Estimates, from a fitted model

Columns: ML-estimated photoelectric work function [electron volts]; ML-estimated melting point [kelvin]
RbPb2Cl5 = 4.3, 745
HoI = 3.0, 1511
HfFe2As1.84P0.16 = 4.5, 1492
CuAs = 5.0, 846
ZrS0.05Se1.95 = 5.3, 1598
AlGe2 = 4.6, 765
Ge3Ru5 = 4.7, 1732
rhombohedral InO (R3m, no. 160) = 4.5, 1567
SnP2H16C6Br2 = 4.8, 347
GaCoS3 = 5.4, 1244
CeO5.9073Se0.1827 = 5.7, 705
Ba2O3 = 3.6, 1613
Zn3SbAsS3 = 5.2, 1194
Tl0.92Al0.08 = 3.8, 513
Mg(ZnN)2 = 4.7, 1578
CuCON = 5.3, 583
Ba0.72Sr0.28TiO3 = 4.4, 1874
CoH6CCl3O = 5.0, 409
Zn4.008Ti1.752Nb1.168 = 4.3, 1456
Zn1.31Sn0.69N2 = 4.7, 1601
La1.3Ce0.7C2.946 = 2.3, 1918
Ce0.2Zr0.8 = 3.4, 1534
Ti2B = 3.8, 2205
Cr5Se6 = 5.2, 1366
BaCSOCl = 4.3, 892
K2Co2Rh2Se2O13 = 5.1, 1160
CeCoIn4.55Sn0.45 = 4.0, 1126
Ag4C4ClF = 5.0, 764
cubic SeN6 (Pm-3m, no. 221) = 5.4, 275
BaSn3S7 = 4.8, 1195
ScSe2 = 5.0, 1594
Sn2Sb2Te5 = 5.0, 813